Values estimated by a neural network for known or invented materials (not simulated directly).

Calculations on the junction between AlAs and In$_{0.8125}$Al$_{0.0625}$Ga$_{0.125}$As$_{0.25}$P$_{0.75}$ grown on Ge(110) with ML-HSE06 + SOC (remark: this method failed a lab check) yield a valence band offset ΔE$_{v}$ (positive if lower in In$_{0.8125}$Al$_{0.0625}$Ga$_{0.125}$As$_{0.25}$P$_{0.75}$) of -0.38 eV. With ML-DFT-r2SCAN, we obtain for the (10-14) surface of Li2ZrTiS4 in R-3m a work function of 3.66 eV. With ML-r²SCAN+rVV10, we obtain for the tetragonal Zr$_{3}$PaIn$_{2}$Cu$_{6}$(0 0 1) surface in P4/nmm a work function of 4.41 eV. With ML-r²SCAN+rVV10 with HSE06 band edges, we obtain for the V(110)–PtSe$_{2}$ monolayer interface (remark: this method failed a lab check) a Schottky barrier height for electrons of 1.48 eV. Calculations on germanium-arsenic-tellurium-selenium glass (7 at.% Ge, 29 at.% As, 6 at.% Te and 58 at.% Se) with ML-DFT-HSE06 (remark: a learned potential made the glass) yield a predicted gap without tail states of 2.16 eV. With ML-r²SCAN with HSE06 band edges, we obtain for N on Sn's site in SnMgN2 in Pmc21 (remark: further charges may be stable) a (-/0) thermodynamic transition level above the valence band edge of 2.21 eV. With ML-r²SCAN+rVV10 with HSE06 band edges, we obtain for P6/mmm TiB2(10-12) on Fm-3m NaBr(100) (remark: this method failed a lab check) a Schottky barrier height for electrons of 0.98 eV. Calculations on Sn$_{17.5}$In$_{8.7}$Si$_{5.5}$Zn$_{4.7}$O$_{63.6}$ glass with ML-DFT-r2SCAN (remark: a learned potential made the glass) yield a static dielectric constant of 13.3. Calculations on a Zr$_{5}$Si$_{3}$ contact on Ge(100) with ML-DFT-r2SCAN yield an interfacial energy σ of 0.38 J/m^2. Calculations on the orthorhombic Ta$_{3}$MnB$_{5}$C$_{2}$(1 1 0) surface in Pnma with ML-r²SCAN+rVV10 yield a work function of 4.38 eV. Calculations on a vacancy on the N sublattice in orthorhombic Ca$_{3}$Al$_{2}$N$_{4}$ in Pnna (at the defect's most favorable μ limit) with ML-r²SCAN with HSE06 band edges (remark: further charges may be stable) yield a defect formation energy at mid-gap of 0.99 eV. With an ML model of a learned potential, we obtain for amorphous Si90La10 oxynitride with 23% N a ρ$_{mass}$ of 2.90 g cm⁻³. Calculations on monoclinic BaSrMgO$_{4}$ in P2$_{1}$/m with ML-DFT-HSE06 yield a predicted band gap E$_{g}$ of 4.35 eV. Calculations on P-42m AgIn5Se8(001) on I4/mmm La2O2Te(102), fit 2 with ML-r²SCAN+rVV10 with HSE06 band edges yield a valence band offset ΔE$_{v}$ (positive if lower in La$_{2}$O$_{2}$Te) of -1.40 eV. With ML-DFT-r2SCAN, we obtain for orthorhombic Sc$_{5}$ZnSb$_{2}$MoRu$_{3}$ in Pmmm a B$_{0}$ of 130 GPa. Calculations on the (210) surface of RhAsO4 in Pnma with ML-DFT-r2SCAN yield an ionization energy of 6.73 eV.